Rough figures, taken from calculations and perturbed at random.

The short answer is that the approximate PBE0 trap level E_t − E_v (2+/0) for a missing O atom in zircon-type hafnium(IV) silicate is about 4.08 eV.
The approximate HSE06 value of the association energy for neutral pair from neutral constituents (positive if bound) for Hf on Si's site next to O on N's site in β-Si3N4 (P63/m) (remark: the host may rearrange around O_N(0)) is about 0.76 eV.
With exchange and correlation described by approximate r²SCAN with HSE06 band edges, the barrier height Φ_Bn for the Ga2AsSb(001)/PtIn2 interface (remark: this method failed its lab check) is 0.3 eV.
The table lists the approximate r2SCAN lowest energy found at a separation of 5.45 Å relative to the nearest-neighbor pair (charge state +1) for Al on Si's site next to S on Si's site in diamond cubic Si (Fd-3m) as 0.9 eV.
The entry for the complex formed by substitutional Y on the Hf site and substitutional N on the O site in hafnium zirconate (HfZrO4) (Pc, monoclinic, ordered alloy) (remark: N_O–Y_Hf(+1) is lower with its parts further apart) records the approximate HSE06 association energy for N_O^{2+} + Y_Hf^{-} ⇌ (N_O–Y_Hf)^{+} (positive if bound) as 0.08 eV.
This section concerns the complex formed by a Ga interstitial and substitutional Sc on the Ga site in wurtzite gallium mononitride (remark: Sc_Ga–Ga_i(+1) has rearranged away from the named sites), whose association energy for Sc_Ga^{0} + Ga_i^{+} ⇌ (Sc_Ga–Ga_i)^{+} (positive if bound) in approximate HSE06 is 0.10 eV.
Estimated VBM of In2Se3-oct relative to BiOI for monolayer BiOI stacked on monolayer In2Se3-oct (remark: this method failed a lab check: barrier for holes) (approximate r²SCAN+rVV10 with HSE06 band edges): 0.1 eV.
Result for interstitial Zn diffusion in magnesium monoxide (MgO) (Fm-3m, cubic, rock-salt, doubly positive), approximate r2SCAN level, migration barrier in all three dimensions: about 0.7 eV.
Within approximate HSE06, the association energy for S_O^{2+} + F_i^{0} ⇌ (S_O–F_i)^{2+} (positive if bound) for the complex formed by F at an interstitial site and substitutional S on the O site in monoclinic hafnium(IV) oxide (P21/c, monoclinic) (remark: S_O–F_i can rearrange into a lower defect; the host may rearrange around F_i(0); F_i can rearrange into a lower defect) comes to 2.61 eV.
Using approximate HSE06 + SOC, we find that the CBM of InAs0.75P0.25 relative to In0.8125Al0.1875P for the junction between Al0.1875In0.8125P and InP0.25As0.75 grown on In0.5625Al0.4375As(001) is -0.6 eV.
